ZnS0.875Se0.125/ZnS0.9375Te0.0625 on ZnS(001) was studied in ML-HSE06+SOC (remark: this method failed a lab check), where its CBO (ZnS0.9375Te0.0625 − ZnS0.875Se0.125) equals 0.0 eV.

the junction between In0.4375Ga0.5625P and CdS, pseudomorphic on InP(001) was studied in ML-HSE06+SOC (remark: this method failed a lab check), where its CBO (CdS − In0.4375Ga0.5625P) equals -0.4 eV.

the junction between In0.125Ga0.875As and AlSb, pseudomorphic on AlAs0.25Sb0.75(001) was studied in ML-HSE06+SOC (remark: this method failed a lab check), where its CBO (AlSb − In0.125Ga0.875As) equals 1.1 eV.

Within ML-HSE06+SOC, the junction between In0.1875Al0.6875Ga0.125P and GaAs0.5P0.5, pseudomorphic on GaAs(001) (remark: this method failed a lab check) is found to have a CBO (GaAs0.5P0.5 − In0.1875Al0.6875Ga0.125P) of 0.4 eV.

Within ML-HSE06+SOC, InP0.5625Sb0.4375/In0.5625Al0.0625Ga0.375As on GaAs(001) (remark: this method failed a lab check) is found to have a CBO (In0.5625Al0.0625Ga0.375As − InP0.5625Sb0.4375) of -0.1 eV.

the junction between In0.8125Ga0.1875As and In0.625Al0.1875Ga0.1875As0.5Sb0.5, pseudomorphic on GaSb(110) was studied in ML-HSE06+SOC (remark: this method failed a lab check), where its CBO (In0.625Al0.1875Ga0.1875As0.5Sb0.5 − In0.8125Ga0.1875As) equals 0.6 eV.

Within ML-HSE06+SOC, the junction between AlP0.75Sb0.25 and In0.4375Al0.5625As, pseudomorphic on InP(001) (remark: this method failed a lab check) is found to have a CBO (In0.4375Al0.5625As − AlP0.75Sb0.25) of 0.2 eV.

GaAs0.25P0.75/In0.1875Al0.25Ga0.5625As0.4375P0.5625 on GaAs0.3125Sb0.6875(001) was studied in ML-HSE06+SOC (remark: this method failed a lab check), where its CBO (In0.1875Al0.25Ga0.5625As0.4375P0.5625 − GaAs0.25P0.75) equals 0.2 eV.

the junction between Mg0.3125Zn0.6875O and Al0.25Ga0.75N, pseudomorphic on GaN(0001) was studied in ML-HSE06+SOC (remark: this method failed a lab check), where its CBO (Al0.25Ga0.75N − Mg0.3125Zn0.6875O) equals 0.2 eV.

the junction between In0.625Al0.375P and GaAs0.3125P0.6875, pseudomorphic on GaP(001) was studied in ML-HSE06+SOC (remark: this method failed a lab check), where its CBO (GaAs0.3125P0.6875 − In0.625Al0.375P) equals 0.4 eV.

Within ML-HSE06+SOC, the junction between In0.625Al0.375As0.5Sb0.5 and GaSb, pseudomorphic on InAs(110) (remark: this method failed a lab check) is found to have a CBO (GaSb − In0.625Al0.375As0.5Sb0.5) of 0.2 eV.

the junction between InP and In0.5625Al0.4375As, pseudomorphic on GaSb(001) was studied in ML-HSE06+SOC (remark: this method failed a lab check), where its CBO (In0.5625Al0.4375As − InP) equals 0.1 eV.

Within ML-HSE06+SOC, the junction between InAs0.875Sb0.125 and Hg0.375Mg0.625S0.5625Se0.4375, pseudomorphic on InP(001) (remark: this method failed a lab check) is found to have a CBO (Hg0.375Mg0.625S0.5625Se0.4375 − InAs0.875Sb0.125) of 0.4 eV.

Within ML-HSE06+SOC, the junction between In0.25Ga0.75P and In0.6875Ga0.3125As, pseudomorphic on GaAs(110) (remark: this method failed a lab check) is found to have a CBO (In0.6875Ga0.3125As − In0.25Ga0.75P) of -0.6 eV.

Within ML-HSE06+SOC, the junction between GaAs and GaAs0.3125P0.6875, pseudomorphic on In0.1875Ga0.8125As(110) (remark: this method failed a lab check) is found to have a CBO (GaAs0.3125P0.6875 − GaAs) of 0.2 eV.

the junction between In0.5Ga0.5As0.75P0.25 and Al0.375Ga0.625As0.9375P0.0625, pseudomorphic on GaP0.375Sb0.625(110) was studied in ML-HSE06+SOC (remark: this method failed a lab check), where its CBO (Al0.375Ga0.625As0.9375P0.0625 − In0.5Ga0.5As0.75P0.25) equals 0.3 eV.